Estimates, from a fitted model

Table. ML-estimated thermal conductivity [W/(m K)].
Ba₁₄CoBi₁₁: 0.51
orthorhombic FeOBr (Pmmn): 7.1
Ca₂.₈₈Fe₀.₀₇₆₅Bi₀.₀₁₃₅Mn₀.₀₃Rh₂Si₃O₁₂: 4.76
Nb₂PdS₄Se₂: 6.8
cubic Ba₆Ni₂₅Se₂₇ (Pm-3m): 4.92
LiTlS₂: 2.31
Cu3NbS3.89Se0.11: 3.72
AlPd₄Y: 28.8
Cs3Cu3Br8OH: 0.55
CsLiO: 1.39
Pr₂Ta₃Al₃ReO₁₇: 2.55
Nb4SiSe4: 1.68
CoN₃: 20.6
O₆Sb₂Sr₃: 1.95
CeZnNi1.88Cu0.12: 15.0
F-43m Zr0.5Ti0.5CoSb: 11.7
InLi₀.₄₅Se₂Tl₀.₅₅: 0.63
Cu₃NbS₃.₆₄Se₀.₃₆: 3.04
Mn3SbAs: 3.54
Lu₃Tl₃Fe₂Te₈: 0.77
P21/c Ba0.8Sr0.2B2S4: 1.56
V0.05P0.95SOF9: 1.23
BeSb₂Pd: 23.1
Ta₃Tl₂Sb₃S₁₃: 0.85